| Crystal | Symmetry | Method | Cohesive energy [eV/atom] |
|---|---|---|---|
| orthorhombic LuAsO3 | Pnma | ML-r2SCAN+rVV10 | 5.83 |
| monoclinic Pt3Cu4 | C2/m | ML-r2SCAN meta-GGA | 4.81 |